Cr₂Ba₂CsF₁₁ in I4/mmm, No. 139, (101) surface plane, from the bulk band edges
functional: ML-r2SCAN+U
ionization potential (IP): 5.75 eV

BaZnTi2N4 in P6122
functional: ML-r2SCANh
low-frequency dielectric constant: 19.2

amorphous SiO₂/HfO₂ gate stack with 75% Pm–25% Mg oxide dipole layer
functional: ML-r²SCAN
remark: a learned potential made the glass; this method failed a lab check; the HfO2 is largely crystalline
threshold voltage shift ΔVth: -0.521 V

SnMn₂S₆ in C2/m, No. 12, point defect S_Sn
functional: ML-DD-RSH-CAM
remark: further charges may be stable
(+1/0) defect level above the top of the valence band: 0.35 eV

Al₇ScN₈ in P3m1, No. 156, point defect Nᵢ
functional: ML-r²SCAN
remark: further charges may be stable
(+1/0) defect level above the top of the valence band: 1.89 eV

Pt₃Sn electrode on amorphous hafnium oxide, with 2 interfacial O atoms per nm²
functional: ML-r²SCAN
remark: a learned potential made the glass; this method failed a lab check
effective work function of the metal on the dielectric: 5.31 eV

amorphous Sn44Hf25In23Ga8 oxide
functional: ML-r2SCAN+rVV10
remark: a learned potential made the glass
energy of formation: -2.28 eV/atom

Zn₄TeSe₃ in P-43m, No. 215, Zn–Te antisite pair, charge: 0
functional: ML-r2SCAN+rVV10
swap energy ΔE_swap for two nearby atoms: 6.03 eV

neodymium oxyselenide (Nd₂O₂Se) in I4/mmm, No. 139
functional: ML-r2SCAN+rVV10
remark: 4f levels left out
estimated energy gap: 2.79 eV

Hf₇RhO₁₆ in P1, No. 1
functional: ML-HSE
estimated energy gap: 2.00 eV

BiSn₂La₄ in I-42d, No. 122
functional: ML-r²SCAN
ΔHf: -1.00 eV/atom

erbium disilicide (ErSi₂) in Cmcm, No. 63
functional: ML-r²SCAN
remark: without LO-TO splitting
highest Γ-point phonon frequency: 412 cm⁻¹